Surrogate-model predictions

| compound | method | remark | result |
|---|---|---|---|
| SrS (100) grown on BaZnO2 (01-12) | ML-predicted r²SCAN+rVV10 | - | work of separation (WoS) 1 J m⁻² |
| YMg (110) grown on BaNbO3 (100) | ML-predicted r²SCAN+rVV10 | - | work of separation (WoS) 1.8 J m⁻² |
| Zr (0001) grown on Co2MnSi (110) | ML-predicted r²SCAN+rVV10 | - | work of separation (WoS) 4.3 J m⁻² |
| NbSe3 (10-1) grown on TaAs (103) | ML-predicted r²SCAN+rVV10 | - | work of separation (WoS) 0.5 J m⁻² |
| RuAl (110)/ε-TaN-structured TaN (11−20) interface | ML-predicted r²SCAN+rVV10 | this method has passed no lab check, and failed one on pairs that react | interfacial cleavage energy 3.2 J m⁻² |
| I41md NbAs(101) on Fd-3m LaMg2(110) | ML-predicted r²SCAN+rVV10 | - | work of separation (WoS) 2.6 J m⁻² |
| Tm (10-10) grown on BaHI (001) | ML-predicted r²SCAN+rVV10 | this method failed a lab check: work of separation | work of separation (WoS) 0.6 J m⁻² |
| ZnSnAs2 (110) grown on AlAs (110) | ML-predicted r²SCAN+rVV10 | - | work of separation (WoS) 1.7 J m⁻² |